Output of a DFT surrogate:

ML-r2SCAN run on amorphous W-Co-N (34 at.% Co and 20 at.% N, balance W) (remark: a learned potential made the glass) finished: energy of formation from the elements = 0.17 eV atom⁻¹
ML-r2SCAN run on Fe-Co-B-Ta glass (24 at.% Co, 12 at.% B and 5 at.% Ta, balance Fe) (remark: a learned potential made the glass) finished: energy of formation from the elements = 0.05 eV atom⁻¹
ML-r2SCAN+rVV10 run on amorphous Si45Al40Y15 oxynitride with 24% N (remark: a learned potential made the glass) finished: energy of formation from the elements = -2.70 eV atom⁻¹
ML-r2SCAN+rVV10 run on amorphous HfMgON (34.7 at.% Hf, 4.7 at.% Mg, 33.3 at.% O and 27.2 at.% N) (remark: a learned potential made the glass) finished: energy of formation from the elements = -2.73 eV atom⁻¹
ML-r2SCAN+rVV10 run on amorphous La55Bi23Hf22 oxide (remark: a learned potential made the glass) finished: energy of formation from the elements = -3.19 eV atom⁻¹
ML-r2SCAN+rVV10 run on amorphous Sb33As4Se63 (remark: a learned potential made the glass) finished: energy of formation from the elements = -0.15 eV atom⁻¹
ML-r2SCAN run on Ti-Al glass (32 at.% Al, balance Ti) (remark: a learned potential made the glass) finished: energy of formation from the elements = -0.15 eV atom⁻¹
ML-r2SCAN+rVV10 run on amorphous Zr35Hf34Lu31 oxynitride with 10% N (remark: a learned potential made the glass) finished: energy of formation from the elements = -3.52 eV atom⁻¹
ML-r2SCAN+rVV10 run on amorphous tantalum lanthanum sodium hafnium oxide (La/(Ta+La+Na+Hf) = 0.21, Na/(Ta+La+Na+Hf) = 0.13, Hf/(Ta+La+Na+Hf) = 0.13) (remark: a learned potential made the glass) finished: energy of formation from the elements = -3.27 eV atom⁻¹
ML-r2SCAN+rVV10 run on amorphous silicon potassium phosphorus oxide (K/(Si+K+P) = 0.28, P/(Si+K+P) = 0.19) (remark: a learned potential made the glass) finished: energy of formation from the elements = -2.73 eV atom⁻¹
ML-r2SCAN+rVV10 run on amorphous Ge22Te67S11 (remark: a learned potential made the glass) finished: energy of formation from the elements = 0.02 eV atom⁻¹
ML-r2SCAN+rVV10 run on amorphous lutetium silicon oxide (Si/(Lu+Si) = 0.44) (remark: a learned potential made the glass) finished: energy of formation from the elements = -3.41 eV atom⁻¹
ML-r2SCAN+rVV10 run on amorphous Ge7Sb9Se63Te21 (remark: a learned potential made the glass) finished: energy of formation from the elements = -0.02 eV atom⁻¹
ML-r2SCAN+rVV10 run on amorphous H-Te-Na (32 at.% Te and 20 at.% Na, balance H, density 2.002 g/cm³) (remark: a learned potential made the glass) finished: energy of formation from the elements = -0.24 eV atom⁻¹
ML-r2SCAN+rVV10 run on amorphous hafnium tantalum aluminum oxide (Ta/(Hf+Ta+Al) = 0.42, Al/(Hf+Ta+Al) = 0.12) (remark: a learned potential made the glass) finished: energy of formation from the elements = -3.36 eV atom⁻¹
ML-r2SCAN+rVV10 run on amorphous Ca-Sb-Se (25 at.% Sb and 12 at.% Se, balance Ca) (remark: a learned potential made the glass) finished: energy of formation from the elements = -0.91 eV atom⁻¹